Properties predicted by machine learning for real and hypothetical materials (not calculations).

[ML-r²SCAN+rVV10 with HSE06 band edges] CuAu (101)/Bi2O3 (−101) (bismite structure): φBn = 1.65 eV
[ML-r²SCAN+rVV10 with HSE06 band edges] W (110)/Ga2O3 (010) (β-gallia structure): φBn = 0.57 eV
[ML-r²SCAN+rVV10 with HSE06 band edges] Ta (110)/Si3N4 (0001) (β-silicon nitride structure): φBn = 3.46 eV
[ML-r²SCAN+rVV10 with HSE06 band edges] Pb(111) on LiYF4(112) (scheelite structure): φBn = 3.74 eV
[ML-r²SCAN+rVV10 with HSE06 band edges] Sr (001)/AlF3 (10−10) (rhombohedral trifluoride structure): φBn = 2.00 eV
[ML-r²SCAN+rVV10 with HSE06 band edges] Ta (110)/Si-terminated La2SiO5 (010) (X1 oxyorthosilicate structure): φBn = 1.71 eV
[ML-r²SCAN+rVV10 with HSE06 band edges] Zr (0001)/CaTiO3 (100) (orthorhombic perovskite structure): φBn = 0.00 eV
[ML-r²SCAN+rVV10 with HSE06 band edges] Cu (111)/La2O3 (0001) (A-type sesquioxide structure): φBn = 2.28 eV
[ML-r²SCAN+rVV10 with HSE06 band edges] Cu (001)/PbWO4 (001) (scheelite structure): φBn = 1.27 eV
[ML-r²SCAN+rVV10 with HSE06 band edges] Na (110)/Li2O (110) (antifluorite structure): φBn = 2.68 eV
[ML-r²SCAN+rVV10 with HSE06 band edges] Al(111) on LaScO3(100) (orthorhombic perovskite structure): φBn = 1.70 eV
[ML-r²SCAN+rVV10 with HSE06 band edges] Cr (110)/LaScO3 (100) (orthorhombic perovskite structure): φBn = 1.45 eV